{"compound": "Hf2Ti3As3P2", "space_group": "Pm, monoclinic", "method": "ML-r²SCAN", "phonon-limited resistivity at 300 K [μΩ cm]": 50}
{"compound": "platinum(001)–molybdenum monoboride (110) (α-MoB type) interface", "method": "ML-r2SCAN+rVV10", "remark": "this method failed a lab check", "work of separation [J/m²]": 4.5}
{"compound": "Sc2Zn3In", "space_group": "Fmmm, orthorhombic", "method": "ML-r²SCAN", "bulk modulus [GPa]": 82}
{"compound": "Np2Ni2Al", "space_group": "P4/mbm, tetragonal", "method": "ML-r²SCAN", "formation energy [eV per atom]": -0.3}
{"compound": "PdCu contact on aluminum nitride (10-10)", "method": "ML-r2SCAN with HSE06 band edges", "remark": "this method failed a lab check", "electron barrier [eV]": 3.3}
{"compound": "glassy Si23.9Hf7.7Al2O66.3", "method": "ML-r2SCAN+rVV10", "remark": "a learned potential made the glass", "density [g/cm³]": 3.7}
{"compound": "crystalline Ti3Ba on amorphous ZrO2 with 7 O/nm² between them", "method": "ML-r²SCAN", "remark": "a learned potential made the glass", "unrelaxed work of separation [J/m²]": 3.2}
{"compound": "MnCu14Ge", "space_group": "Amm2", "system": "(101) surface", "method": "ML-r²SCAN", "work function [eV]": 4.6}
{"compound": "CsKThO3", "space_group": "P-1", "method": "ML-r2SCANh", "remark": "without LO-TO splitting", "highest zone-center phonon [cm⁻¹]": 569}
{"compound": "ScRh contact on gallium nitride (000-1)", "method": "ML-r²SCAN", "interface energy [J/m²]": 1.3}
{"compound": "Cs3Bi2I6Br3(10-11)", "space_group": "P-3m1, trigonal", "method": "ML-r2SCAN+rVV10", "surface energy [J/m²]": 0.2}
{"compound": "Ca2ZnO3", "space_group": "Cmc21", "system": "N on O's site, in the growth that favours it most", "method": "ML-r2SCAN with HSE06 band edges", "remark": "further charges may be stable", "formation energy with Fermi level in mid gap [eV]": 2.7}